Surrogate-model predictions

HZO in Pc, vacancy on the O sublattice complexed with the F interstitial, ordered alloy / estimated HSE (remark: shallow levels aren't counted) / trap level E$_{t}$ − E$_{v}$ (1−/3−): 5.28 eV
wurtzite gallium nitride, Cd dopant on a Ga site complexed with a Hf dopant on a Ga site / surrogate HSE / pair binding energy for neutral pair from neutral constituents (positive if bound): 3.29 eV
anatase (titanium dioxide), C dopant on an O site complexed with a Ta dopant on a Ti site / ML-estimated HSE / pair binding energy for neutral pair from neutral constituents (positive if bound): 0.65 eV
hafnium oxide in Pca2$_{1}$, Se dopant on an O site complexed with a vacancy on the O sublattice / ML-predicted HSE / pair binding energy for Se$_{\mathrm{O}}^{6+}$ + V$_{\mathrm{O}}^{2+}$ -> (Se$_{\mathrm{O}}$–V$_{\mathrm{O}}$)$^{8+}$ (positive if bound): -1.28 eV